Approximate values from a learned model for real and hypothetical materials

We ran ML-DFT (r2SCAN) on amorphous SiO$_2$ covered by BeY (remark: a learned potential made the glass; this method failed a lab check) and found that its effective work function of the metal on the dielectric is 3.18 eV.